Estimates for ideal, clean interfaces

| Formula | Functional | Remark | Interfacial work of separation [J m-2] |
|---|---|---|---|
| Ca(111) on Ta2O5(110) (B-type pentoxide structure) | estimated r2SCAN+rVV10 | this method failed a lab check: a work of adhesion's change between two substrates | 2.11 |
| Ti$_{5}$Al$_{2}$C$_{3}$(0001) (R$\bar{3}$m)/LaMg(111) (Pm$\bar{3}$m) interface | estimated r2SCAN+rVV10 | - | 2.23 |
| TmAu(110) (Pm$\bar{3}$m)/Pt$_{2}$Ge(10$\bar{1}$0) (P$\bar{6}$2m) interface | estimated r2SCAN+rVV10 | - | 3.4 |
| P6/mmm MgB2(10-11) on Im-3m Cs(110) | estimated r2SCAN+rVV10 | - | 0.73 |
| RuB$_{2}$(001) (Pmmn)/LaCu$_{2}$(10$\bar{1}$0) (P6/mmm) interface | estimated r2SCAN+rVV10 | - | 3.55 |
| LaRh$_{2}$(111) (Fd$\bar{3}$m)/CaGe$_{2}$O$_{5}$(010) (P$\bar{1}$) interface | estimated r2SCAN+rVV10 | this method failed a lab check: work of separation | 1.4 |
| Ag$_{2}$ZnSiS$_{4}$(010) (Pc)/Cu$_{2}$CdSiS$_{4}$(010) (Pmn2$_{1}$) interface | estimated r2SCAN+rVV10 | - | 0.77 |
| Cu(001) on top of C(0001) (graphite type) | estimated r2SCAN+rVV10 | this method failed its lab check | 0.46 |